| Formula | Symmetry | Case | Theory | Remark | Result |
|---|---|---|---|---|---|
| Au3Be on amorphous SiO2 | - | - | ML-r2SCAN | a learned potential made the glass; this method failed a lab check | gate electrode EWF 4.40 eV |
| Ba(OH)Br (barium hydroxybromide) | Pnma, no. 62 | substitutional nitrogen impurity at the oxygen site | ML-r²SCAN with HSE06 band edges | further charges may be stable | charge-state transition level (+/0) referenced to the VBM 2.26 eV |